Rough figures, taken from calculations and perturbed at random

h-BN (P63/mmc), Al on B's site next to Al on B's site; approximate HSE06 (remark: Al_B–Al_B(0) has rearranged away from the named sites); binding energy in the neutral charge state 0.35 eV
zinc-blende ZnS (F-43m), complex of Na in place of one Zn atom and a S vacancy; approximate HSE06; neutral-state association energy 2.41 eV